ML-r²SCAN+rVV10 shifted to the HSE06 gap predicts that ordered Hf0.75Zr0.25Sn0.75Ge0.25S4 (space group Pmn21) has a direct absorption at 589 nm of 2 per μm.
ML-r²SCAN shifted to the HSE06 gap predicts that strontium magnesium disilicate (space group P-421m) has a direct absorption at 589 nm of 0 per μm.
ML-r²SCAN+rVV10 shifted to the HSE06 gap gives C16H14OS (space group P-1) a direct absorption at 589 nm of 0 per μm.
ML-r²SCAN+U shifted to the HSE06 gap predicts that Zr2Ti2NiAu2O9 (space group C2/m) has a direct absorption at 589 nm of 0 per μm.
ML-r²SCAN+rVV10 shifted to the HSE06 gap gives SnGa2Te2S2 (space group Cccm) a direct absorption at 589 nm of 2 per μm.
ML-r²SCAN+rVV10 shifted to the HSE06 gap gives C18H16NiN5O4 (space group P-1) a direct absorption at 589 nm of 0 per μm.
ML-r²SCAN shifted to the HSE06 gap gives Ca7H12Cl2 (space group P-6) a direct absorption at 589 nm of 0 per μm.
ML-r²SCAN shifted to the HSE06 gap predicts that SrRuO5 (space group P4/nmm) has a direct absorption at 589 nm of 1 per μm.
ML-r²SCAN+rVV10 shifted to the HSE06 gap predicts that BaSr2Ga2P4 (space group C2/m) has a direct absorption at 589 nm of 9 per μm.
ML-r²SCAN+U shifted to the HSE06 gap gives Li5CuO4 (space group P-1) a direct absorption at 589 nm of 0 per μm.
ML-r²SCAN shifted to the HSE06 gap with spin–orbit coupling gives BiSnTe2Cl (space group C2/m) a direct absorption at 589 nm of 54 per μm.
ML-r²SCAN shifted to the HSE06 gap with spin–orbit coupling predicts that BSbOS2 (space group P4/nmm) has a direct absorption at 589 nm of 45 per μm.
ML-r²SCAN+rVV10 shifted to the HSE06 gap gives K3AgTe2 (space group P21/c) a direct absorption at 589 nm of 0 per μm.
ML-r²SCAN shifted to the HSE06 gap gives ordered Ba1.5Sr0.5YSbO6 (space group R3) a direct absorption at 589 nm of 0 per μm.
ML-r²SCAN shifted to the HSE06 gap predicts that Lu4HfO8 (space group Cmc21) has a direct absorption at 589 nm of 0 per μm.
ML-r²SCAN shifted to the HSE06 gap gives CaLa2SnO6 (space group R3) a direct absorption at 589 nm of 0 per μm.